Surrogate-model predictions for real and hypothetical materials

the ZrMo2(100) [Fd-3m]/CuInS2(110) [I-42d] interface was studied in ML-r2SCAN+rVV10 (remark: this method failed a lab check), where its work of separation W_sep equals 3.2 J m⁻².
MnAuZn4 (P6/mmm) was studied in ML-r2SCAN, where its heat of formation equals -0.1 eV atom⁻¹.
72.6ZnO·22.9B2O3·4.5In2O3 glass was studied in ML-r2SCAN (remark: a learned potential made the glass), where its static relative permittivity ε_r equals 10.
Within ML-r2SCAN, the a-HfO2–CdTi interface (remark: a learned potential made the glass; this method failed a lab check) is found to have a WF_eff of 3.6 eV.
Within ML-r2SCAN, rhombohedral Hf7Ru6Os3Pd4 (R-3m, no. 166) is found to have a bulk modulus K of 224 GPa.
Within ML-r2SCAN with HSE06 band edges, a magnesium-on-yttrium substitution in monoclinic LaY7O12 (C2/c, no. 15) (optimal growth conditions for forming the defect) (remark: further charges may be stable) is found to have a formation energy with the Fermi level at midgap of 0.7 eV.
monoclinic K3Rb2NpTe7Rh2S4 (C2/m, no. 12) was studied in ML-r2SCAN, where its hole effective mass m_p* equals 2.2 m0.
Within an ML model of the study of a defect (r2SCAN, against HSE06's band edges), a native sulfur interstitial in cubic Li3TaS4 (P-43m, no. 215) (remark: further charges may be stable) is found to have a defect formation enthalpy at mid-gap E_F under the growth conditions most favourable to the defect of 1.0 eV.
Within ML-r2SCAN, amorphous Si93Fe7 oxynitride with 22% N (remark: a learned potential made the glass) is found to have a static relative permittivity ε_r of 5.1.
Within ML-r2SCAN+rVV10, the PdCu3(100) [Pm-3m]/Cu(100) [Fm-3m] interface (remark: this method failed a lab check) is found to have a work of separation W_sep of 3.6 J m⁻².
Within ML-r2SCAN+rVV10 with HSE06 band edges, the 1L-Sb2Te3/Sc(10-10) interface (remark: this method failed a lab check) is found to have an electron injection barrier of 0.0 eV.
The (110) surface plane of monoclinic Cs2TeS4 (C2/m, no. 12) was studied in ML-r2SCAN+rVV10, where its ionization potential (IP) equals 3.6 eV.